1. Li4PbSe4 [P-421c]: ML-r²SCAN+rVV10 static k value 9.9
2. Co2Te3O8 [C2/c]: ML-r2SCAN static k value 13.4
3. CsKGd2Sb2Cl14 [P422]: ML-r²SCAN and r²SCAN+rVV10 static k value 9.6
4. Na3OsO4(OH)2 [P21/m]: ML-r²SCAN and HSE06 static k value 7.8
5. Sn₃GeS₄ [No. 146]: ML-r²SCANh static k value 18.4
6. CoV₂O₆ [No. 97]: ML-r²SCAN+U and HSE06 static k value 11.3
7. MgTiN₂ [No. 122]: ML-r2SCAN static k value 12.1
8. TbSnO3Cl [C2/m]: ML-r2SCAN static k value 10.9
9. Li₄YRu₃F₂₀ [No. 110]: ML-r²SCAN and HSE06 static k value 6.44
10. FeNbO2F4 [P21/c]: ML-r²SCAN+U and HSE06 static k value 16.4
11. LaYGa3Au3S6 [R-3]: ML-r²SCAN and r²SCAN+rVV10 static k value 15.6
12. SbFeO(AsO₄) [No. 2]: ML-r²SCAN+U and HSE06 static k value 12.0
13. MgHfSb₂F₁₂ [No. 143]: ML-r2SCAN static k value 11.7
14. YCrF₆ [No. 148]: ML-r²SCAN+U and HSE06 static k value 5.66
15. Sn₃W(AsO₄)₆ [No. 146]: ML-r2SCAN static k value 8.4
16. Fr2Cu3ZrF12 [R-3m]: ML-r²SCAN and HSE06 static k value 9.5
17. LiBa₂AlO₄ [No. 11]: ML-r2SCAN static k value 17.4
18. Ag2Zn2SiO5 [P-1]: ML-r²SCAN+U and HSE06 static k value 8.8
19. AsPS₂ [No. 1]: ML-r²SCAN and r²SCAN+rVV10 static k value 9.0
20. FeScGaAlN₄ [No. 4]: ML-r2SCAN static k value 13.2
21. Sn₉Sb₂Se₂S₁₃ [No. 12]: ML-HSE06+D3 static k value 77
22. Rb₃Ti₃In₂Br₁₆Cl [No. 166]: ML-r²SCAN+U+rVV10 and HSE06 static k value 11.8
23. BaAlO4 [P1]: ML-r²SCAN+U static k value 9.7
24. BiSBr [No. 160]: ML-HSE06+D3 static k value 23.6